A fitted model's guesses for possibly hypothetical materials (not first-principles results)

FeTeS (space group Pmn2₁) / ML-r2SCAN meta-GGA / widest gap in the phonon density of states 14 cm⁻¹
MgBaTe₂ (space group Fdd2) / ML-r²SCAN+rVV10 / widest gap in the phonon density of states 59 cm⁻¹
CoFe₄Mn₃AsP₃ (space group P222) / ML-r2SCAN meta-GGA / widest gap in the phonon density of states 9 cm⁻¹
IrC₂N₃ (space group Cmcm) / ML-r²SCAN+rVV10 / widest gap in the phonon density of states 975 cm⁻¹
Nb₂HN₂ (space group Fm3̄m) / ML-r2SCAN meta-GGA / widest gap in the phonon density of states 714 cm⁻¹
Rh₂HgS₄ (space group Fd3̄m) / ML-r²SCAN+rVV10 / widest gap in the phonon density of states 27 cm⁻¹
AlCO₃ (space group P2/c) / ML-r²SCAN+U / widest gap in the phonon density of states 279 cm⁻¹
Pd₂Hf (space group Fd3̄m) / ML-r2SCAN meta-GGA / widest gap in the phonon density of states 14 cm⁻¹
TlRbO₂ (space group R3̄m) / ML-r2SCAN meta-GGA / widest gap in the phonon density of states 11 cm⁻¹
TbLaO₃ (space group R3̄) / ML-r2SCAN meta-GGA / widest gap in the phonon density of states 17 cm⁻¹
ZrLi₄BaSe₇ (space group C2) / ML-r2SCAN meta-GGA / widest gap in the phonon density of states 29 cm⁻¹
NdSi2RhSe3O14 (space group P21) / ML-r2SCAN meta-GGA / widest gap in the phonon density of states 87 cm⁻¹